Estimates, from a fitted model

# ML-estimated band gap energy [eV]
potassium bismuth selenide K4Bi2Se5 1.24
iridium tin telluride IrSn0.38Te1.62 0.19
MnCa2Si2S6O 3.58
TlBrO3 4.24
Pt0.97Se0.15S1.85 0.88
potassium cadmium arsenide KCdAs (P6_3mc, no. 186) 0.48
Y2VNiO6 1.19
Na3Zn0.8Be0.2B5O10 3.48
BH4C4I3N2 2.22
rhodium bromide Rh3Br8 1.47
cadmium barium selenide Cd0.92Ba0.08Se 1.85
BeGeP2 1.83
gallium oxide GaO6 2.67
cesium lanthanum zirconium telluride CsLaZrTe4 0.87
ZnBPtN3 2.00
Hg0.96N0.04Cl 3.22
lutetium lanthanum nitride Lu0.9La0.1N 1.57
ScCF 1.62
H4Te 4.87
neodymium silver oxide Nd17Ag3O27 3.86
aluminum indium copper sulfide Al0.08In0.92CuS2 1.57
Sm6WO12 (R-3) 3.57
KSnAgS3 2.21
SrSbIO2 3.23